Estimates, from a fitted model

# ML-estimated Debye characteristic temperature [K]; ML-estimated thermal conductivity [W/(m K)]; ML-estimated isotropic shear modulus [GPa]; ML-estimated highest phonon frequency [cm⁻¹]
AsB2Mo5: 466 22 125 558
RhSV: 361 3.7 70 398
Ag3Cu2O6Sb: 257 2.1 26.8 682
SrAl0.16Ga0.84Ge: 271 10 34.6 315
As2Co2CuO2Sr2: 273 3.4 45.3 438
Ni3Mo3N: 480 6.7 120 560
K2OSb2V2: 208 2.5 21.8 560
SrCu2As1.7P0.3: 255 13 32.0 245